Estimates for ideal, clean interfaces

estimated r²SCAN+rVV10 predicts that trigonal Ti₃O(0001) deposited on yellow TlI(010) (remark: this method failed a lab check: work of separation) has a separation work of 1.42 J/m². estimated r²SCAN+rVV10 gives F-43m TmNiSb(110) on I-42m Cu2ZnGeS4(110) a separation work of 1.66 J/m². estimated r²SCAN+rVV10 gives Pd(111) on Ti-ended Ti2SC(0001) (211 MAX structure) (remark: this method has passed no lab check, and failed one on pairs that react) an ideal work of separation (W_sep) of 5.46 J/m². estimated r²SCAN+rVV10 gives hexagonal Zr(0001) deposited on orthorhombic LaRhO₃(100) (remark: this method failed a lab check: work of separation) a separation work of 5.87 J/m².